# ML estimates for known or invented materials

| formula | method | remark | predicted Tauc gap [eV] |
|---|---|---|---|
| amorphous Fe65B35 oxynitride with 31% N | ML-r2SCAN with HSE06's shift | a learned potential made the glass; this method failed a lab check | 3.4 |
| Y2O3-doped ZrO2 glass (20.5 mol% Y2O3) | ML-r2SCAN with HSE06's shift | a learned potential made the glass; this method failed a lab check | 5.2 |
| Al0.34B0.34Si0.32O1.19N0.32 glass | ML-r2SCAN with HSE06's shift | a learned potential made the glass; this method failed a lab check | 5.7 |
| amorphous Al37Hf30Y28Sc5 oxide | ML-r2SCAN with HSE06's shift | a learned potential made the glass; this method failed a lab check | 5.7 |
| amorphous Ti75Hf20Ba5 oxide | ML-r2SCAN with HSE06's shift | a learned potential made the glass; this method failed a lab check | 4.1 |
| Ge45S36Se19 glass | ML-r2SCAN with HSE06's shift | a learned potential made the glass; this method failed a lab check | 1.2 |
| Sc2O3-SiO2 glass (40.8 mol% Sc2O3, balance SiO2) | ML-r2SCAN with HSE06's shift | a learned potential made the glass; this method failed a lab check | 5.9 |
| amorphous N89Nb11 oxide | ML-r2SCAN with HSE06's shift | a learned potential made the glass; this method failed a lab check | 4.1 |
| HfO2/P2O5-doped SiO2 glass (18.8 mol% HfO2 and 4.2 mol% P2O5) | ML-r2SCAN with HSE06's shift | a learned potential made the glass; this method failed a lab check | 6.5 |
| SiO2-Ta2O5-Li2O-SnO2 glass (21.3 mol% Ta2O5, 13.3 mol% SnO2 and 12 mol% Li2O, balance SiO2) | ML-r2SCAN with HSE06's shift | a learned potential made the glass; this method failed a lab check | 5.0 |
| amorphous Ta85Ca15 oxide | ML-r2SCAN with HSE06's shift | a learned potential made the glass; this method failed a lab check | 4.7 |
| amorphous Ga84Si11Al5 oxide | ML-r2SCAN with HSE06's shift | a learned potential made the glass; this method failed a lab check | 3.6 |
| Ta2O5-HfO2-GeO2 glass (30.6 mol% GeO2 and 27.4 mol% Ta2O5, balance HfO2) | ML-r2SCAN with HSE06's shift | a learned potential made the glass; this method failed a lab check | 5.0 |
| SiO2/WO3-doped SnO2 glass (15 mol% SiO2 and 7 mol% WO3) | ML-r2SCAN with HSE06's shift | a learned potential made the glass; this method failed a lab check | 2.9 |
| amorphous Zr oxynitride with 28% N | ML-r2SCAN with HSE06's shift | a learned potential made the glass; this method failed a lab check | 3.4 |
| Ta2O5-Al2O3-SiO2 glass (26.1 mol% SiO2 and 18.3 mol% Al2O3, balance Ta2O5) | ML-r2SCAN with HSE06's shift | a learned potential made the glass; this method failed a lab check | 4.8 |
| amorphous Ge18Sb36Se28Te18 | ML-r2SCAN with HSE06's shift | a learned potential made the glass; this method failed a lab check | 0.6 |
| Al2O3/Nb2O5-doped HfO2 glass (17.8 mol% Al2O3 and 4.9 mol% Nb2O5) | ML-r2SCAN with HSE06's shift | a learned potential made the glass; this method failed a lab check | 4.5 |
| Zr0.94Hf0.06O2 glass | ML-r2SCAN with HSE06's shift | a learned potential made the glass; this method failed a lab check | 5.1 |
| amorphous Ba56Si44 oxide | ML-r2SCAN with HSE06's shift | a learned potential made the glass; this method failed a lab check | 5.5 |
| Sn38Sb33As22S7 glass | ML-r2SCAN with HSE06's shift | a learned potential made the glass; this method failed a lab check | 0.3 |
| amorphous Al82Ga18 oxide | ML-r2SCAN with HSE06's shift | a learned potential made the glass; this method failed a lab check | 4.8 |
| Hf0.45Mg0.42Al0.13O0.61N0.61 glass | ML-r2SCAN with HSE06's shift | a learned potential made the glass; this method failed a lab check | 3.5 |
| amorphous P62Si38 oxynitride with 22% N | ML-r2SCAN with HSE06's shift | a learned potential made the glass; this method failed a lab check | 6.0 |
| PbO-SnO2-HfO2 glass (22 mol% SnO2 and 6 mol% HfO2, balance PbO) | ML-r2SCAN with HSE06's shift | a learned potential made the glass; this method failed a lab check | 2.7 |
| Si0.79Ca0.21O1.35N0.3 glass | ML-r2SCAN with HSE06's shift | a learned potential made the glass; this method failed a lab check | 5.8 |
| Se38Ge25Te25In12 glass | ML-r2SCAN with HSE06's shift | a learned potential made the glass; this method failed a lab check | 0.9 |
| Ga2O3-doped TiO2 glass (9.3 mol% Ga2O3) | ML-r2SCAN with HSE06's shift | a learned potential made the glass; this method failed a lab check | 4.0 |
| Ta2O5-Li2O glass (28 mol% Li2O, balance Ta2O5) | ML-r2SCAN with HSE06's shift | a learned potential made the glass; this method failed a lab check | 4.7 |
| Na2O-doped SiO2 glass (13 mol% Na2O) | ML-r2SCAN with HSE06's shift | a learned potential made the glass; this method failed a lab check | 6.4 |
| Ge61S25Se14 glass | ML-r2SCAN with HSE06's shift | a learned potential made the glass; this method failed a lab check | 0.6 |
| amorphous As30Si32S38 | ML-r2SCAN with HSE06's shift | a learned potential made the glass; this method failed a lab check | 2.0 |